Estimated by a model fitted to DFT

{"formula": "Ni2Si(001) on top of Pt2Ge3(100)", "xc": "ML-predicted r2SCAN+rVV10", "ideal work of separation [J m-2]": 3.1}
{"formula": "TiTe2(0001) on top of In(001)", "xc": "ML-predicted r2SCAN+rVV10", "ideal work of separation [J m-2]": 0.5}
{"formula": "CaSe(100) on top of LaOCl(001)", "xc": "ML-predicted r2SCAN+rVV10", "ideal work of separation [J m-2]": 0.8}
{"formula": "C2/c Y2SiO5(10-1) on R-3m Sr2NI(0001)", "xc": "ML-predicted r2SCAN+rVV10", "ideal work of separation [J m-2]": 0.4}
{"formula": "TiB(101) on top of MoP(10-11)", "xc": "ML-predicted r2SCAN+rVV10", "ideal work of separation [J m-2]": 4.1}
{"formula": "Pm-3m CoAl(100) on Fd-3m Si(100)", "xc": "ML-predicted r2SCAN+rVV10", "remark": "this method failed a lab check: work of separation", "ideal work of separation [J m-2]": 6.3}
{"formula": "Fm-3m Au(110) on Pm-3m ScAl3(110)", "xc": "ML-predicted r2SCAN+rVV10", "ideal work of separation [J m-2]": 3.9}
{"formula": "YbPd(110) on top of ZrGe2(021)", "xc": "ML-predicted r2SCAN+rVV10", "ideal work of separation [J m-2]": 2.1}